Estimates, from a fitted model

Columns: ML-estimated hardness [GPa]; ML-estimated shear modulus [GPa]
SiIrO4 = 19.8 101
Al0.02B11.98Se = 31.7 166
Ge0.64Sn0.36 = 4.59 35.8
chromium aluminum carbide (Cr3AlC2) = 7.1 106
iron boride (FeB12) = 24.1 203
PbPd2.98Au0.02 = 2.10 49.5
Sn3Ga2 intermetallic = 1.93 23.4
niobium cobalt boride (NbCoB3) = 21.8 192